Wherever a method is named below, the value is a machine-learned estimate of what it would give, not a calculation or measurement. Some random noise has been added.

Q: What is the ML-predicted r2SCAN segregation energy per atom (most stable interface position minus a position inside the semiconductor) for an interface between NbNi3 (relaxed from COD 1522733) and Si(001) containing B at a site normally held by Si (remark: an idealized interface)? A: -0.6 eV.
The dopant segregation energy (best interface site relative to the semiconductor interior, negative if the interface is preferred) obtained with ML-predicted r2SCAN for interstitial C at the interface that Si(111) forms with YGe (remark: an idealized interface) is -2.14 eV.
With exchange and correlation described by ML-predicted r2SCAN, the bulk-to-interface segregation energy for interstitial Cu at the plane of contact between amorphous Sc0.9Al0.1O1.5 and Si(001) (remark: an idealized interface; a learned potential made the glass) is about -0.73 eV.
Note that the ML-predicted r2SCAN interface segregation energy for the Gd/SiGe(110) heterointerface hosting substitutional Sn on the Si site (remark: an idealized interface) is about -0.6 eV.
For Au2Ga on Ge(001) with a single N atom replacing Ge at the interface (remark: an idealized interface), ML-predicted r2SCAN gives the bulk-to-interface segregation energy as -1.15 eV.
We consider substitutional Ge on the Si site at the junction of TaB2 and Si(001) (remark: an idealized interface), for which the ML-predicted r2SCAN segregation energy (dopant energy at the best interface site minus that inside the semiconductor) is about 0.1 eV.
With ML-predicted r2SCAN, the dopant segregation energy for the vanadium interstitial in the interfacial region of Sn (white tin)/Si(111) (remark: an idealized interface) is -1.4 eV.
The value we adopt for the ML-predicted r2SCAN best-site segregation energy of the W_i defect at the buried interface of SrSi-covered Si(110) (remark: an idealized interface) is -1.5 eV.
The short answer is that the ML-predicted r2SCAN minimum segregation energy (interface minus semiconductor interior, at the most favourable site) for a single S interstitial placed at the NiSi2-on-Ge(110) interface (remark: an idealized interface) is about -0.4 eV.
ML-predicted r2SCAN | Sb on the Si sublattice at an interface site in the CaAl2/Si(001) stack (remark: an idealized interface) | interface segregation energy (lowest-energy interface site minus semiconductor bulk site) | -1.0 eV
Estimated interface segregation energy for a single O interstitial at the Si(111) face beneath a layer of Ni3Ge (remark: an idealized interface) (ML-predicted r2SCAN): 0.08 eV.
In the ML-predicted r2SCAN description of Te substituting for Si in the interfacial region of Sc3Si5/Si(001) (remark: an idealized interface), the best-site segregation energy is -2.8 eV.
We report the ML-predicted r2SCAN segregation energy (final minus initial energy as the dopant leaves the semiconductor interior for the best interface site) for a single Te atom replacing Si at the buried interface of TiSb-covered Si(001) (remark: an idealized interface) as -2.4 eV.
For the Hf2Cu (relaxed from COD 1524980)/Ge(001) interface with one N atom in place of a host Ge atom (remark: an idealized interface), the segregation energy (best interface site versus semiconductor bulk, negative values favour pile-up) at the ML-predicted r2SCAN level of theory is about -4.2 eV.
For B at a site normally held by Si at the junction of CaSi and SiGe(001) (remark: an idealized interface), the ML-predicted r2SCAN best-site segregation energy is -0.09 eV.
With the ML-predicted r2SCAN functional, the best-site segregation energy for Al at a site normally held by Si at the boundary between Si(111) and a film of PtGe (MnP type) (remark: an idealized interface) works out to about -1.6 eV.
